About these data: all values are estimated by a machine-learned model of the named method and are neither calculated nor measured. Some random noise has been added.

ML-predicted HSE06 | a single Pt interstitial in the first coordination shell of Ni at an interstitial site in bulk 2H-WSe2 (remark: all defects neutral) | pairwise binding energy | 0.6 eV
Based on ML-predicted HSE06, the sequential binding energy (energy with which the preformed neutral cluster holds one further neutral interstitial) for interstitial W held at the vacancy-dopant cluster Sn4V in silicon is estimated at 1.8 eV.
Density functional theory with ML-predicted HSE06 puts the binding energy (energy released when two neutral defects form a neutral pair) for Zr occupying one Si site with one La atom in place of a host Si atom as its nearest neighbour in SiGe, ordered as zinc blende (the real alloy is random) at 2.0 eV.
The short answer is that the ML-predicted r2SCAN impurity-modified work of separation for a film of Sn(100) on rock salt-type NbN(001) with 1.3e15 H atoms per square centimetre at the interface (remark: not checked against measurements) is 0.18 J/m².
The pair binding energy that ML-predicted HSE06 assigns to the first-neighbour pair formed by the Ga_Ge substitutional defect and interstitial B in Ge (Fd-3m) (remark: all defects neutral) is 1.2 eV.
The ML-predicted HSE06 pair stabilization energy (energy saved by combining two neutral defects into a neutral complex) for Co occupying one Ge site as a nearest neighbour of the S interstitial in SiGe, ordered as zinc blende (the real alloy is random) is 1.47 eV.
Based on ML-predicted r2SCAN+rVV10, the relaxed film-substrate work of separation for Bi(0001) on Fe2P-type Pd2Si(0001) with 1.2e15 F atoms per square centimetre trapped beneath the film (remark: this method has passed no lab check, and failed one on pairs that react) is estimated at 0.44 J/m2.
For the relaxed separation energy per unit area for the Ni(111)/SrMoO4(001) (scheelite structure) stack with F at a dose of 9.5e14 cm^-2 between the layers (remark: not checked against measurements), the ML-predicted r2SCAN value is 0.49 J/m2.
Based on ML-predicted HSE06, the binding energy (cost of moving the two defects far apart, all species neutral) for a single H interstitial adjacent to a single C atom replacing O in rock-salt MgO is estimated at 5.9 eV.
